Machine-learning estimates, not calculations

tantalum diarsenide (20-1) on top of barium hexafluorotitanate (11-20) by estimated r²SCAN+rVV10 (remark: this method failed a lab check: work of separation) -> W<sub>sep</sub> 0.33 J/m^2
gold(001) on top of potassium magnesium fluoride (110) (cubic perovskite structure) by estimated r²SCAN+rVV10 (remark: this method failed a lab check: a work of adhesion's change between two substrates) -> W<sub>sep</sub> 0.45 J/m^2
silver(111) on top of YNiBi(110) by estimated r²SCAN+rVV10 (remark: this method failed a lab check: work of separation) -> W<sub>sep</sub> 1.69 J/m^2
CaSnF<sub>6</sub>(11-20) on top of thulium oxysulfide (01-11) by estimated r²SCAN+rVV10 -> W<sub>sep</sub> 0.74 J/m^2
molybdenum phosphide (0001) on top of calcium fluoride (111) by estimated r²SCAN+rVV10 (remark: this method failed a lab check: work of separation) -> W<sub>sep</sub> 0.85 J/m^2
Cu<sub>3</sub>Au(100) on top of Pd<sub>3</sub>Te<sub>2</sub>(010) by estimated r²SCAN+rVV10 -> W<sub>sep</sub> 2.54 J/m^2
tetragonal lead titanate (100) on top of titanium dioxide (101) [I4<sub>1</sub>/amd] by estimated r²SCAN+rVV10 -> W<sub>sep</sub> 0.99 J/m^2
scandium fluoride (110) on top of tetragonal barium titanate (100) by estimated r²SCAN+rVV10 -> W<sub>sep</sub> 0.69 J/m^2